# Neural-network predictions

Calculations on Mg8Ag2Ir intermetallic (#71) with ML-r2SCAN yield a states at the Fermi level of 0.319 per eV per atom.
With ML-r2SCAN, we obtain for Mo9Zn2In intermetallic (#123) a states at the Fermi level of 0.508 per eV per atom.
With ML-r2SCAN, we obtain for Nb14VGe (niobium vanadium germanide) (#123) a states at the Fermi level of 1.10 per eV per atom.
With ML-r2SCAN, we obtain for Ca2Ni4GeGa3 (#115) a states at the Fermi level of 0.552 per eV per atom.